Surrogate-model predictions for possibly hypothetical materials.

rhombohedral SrCaSe$_2$ (space group #166), temperature: 300
functional: ML-r²SCAN
κ$_L$ (avg., isotopically pure, 300 K, r2SCAN-BTE): 9.3 W/(m K)